{"compound": "ErMnNO₄", "space_group": "P1̄", "method": "ML-DFT (r2SCAN)", "ε_s": 11}
{"compound": "Ge₂HfO₁₈Pt₃Ti₃", "space_group": "P1̄", "method": "ML-r2SCAN+U and HSE06", "ε_s": 24}
{"compound": "As₃Ge₂Hg₂P", "space_group": "C2", "method": "ML-DFT (r2SCAN)", "ε_s": 25}
{"compound": "Ba4Y13Hf2Re2N25", "space_group": "Fdd2", "method": "ML-DFT (r2SCAN)", "ε_s": 27}
{"compound": "CsF₄Rh", "space_group": "P6̄2m", "method": "ML-DFT (r2SCAN)", "ε_s": 5.6}
{"compound": "F₁₀KMgMo₂", "space_group": "Imma", "method": "ML-r2SCAN+U and HSE06", "ε_s": 6.5}
{"compound": "Ag2BaSnS4", "space_group": "Ama2", "method": "ML-DFT (r2SCAN)", "ε_s": 11}
{"compound": "Y10Zr3CrO21", "space_group": "P63", "method": "ML-r2SCAN0", "ε_s": 17}
{"compound": "O₁₅Pb₂S₂Si₂Ta₂", "space_group": "P2₁/m", "method": "ML-r2SCAN+D4", "ε_s": 20}
{"compound": "nickel carbodiimide (NiCN₂)", "space_group": "R3̄m", "method": "ML-DFT (r2SCAN)", "ε_s": 11}
{"compound": "YTiSi2O7", "space_group": "C2", "method": "ML-r2SCAN+U+rVV10 and HSE06", "ε_s": 10}
{"compound": "AlAs₄Cu", "space_group": "Pc", "method": "ML-hybrid DFT (HSE06)", "ε_s": 12}
{"compound": "NiO₆Sr₂U", "space_group": "C2/m", "method": "ML-r2SCAN+U and HSE06", "ε_s": 15}
{"compound": "Hf₃Na₂O₈", "space_group": "P2₁/m", "method": "ML-r2SCAN0", "ε_s": 11}
{"compound": "Be₃F₁₆Fe₄Zn", "space_group": "P4₂/m", "method": "ML-r2SCAN+U and HSE06", "ε_s": 6.4}
{"compound": "MgO₃Sc", "space_group": "C2/c", "method": "ML-r2SCAN+U and HSE06", "ε_s": 11}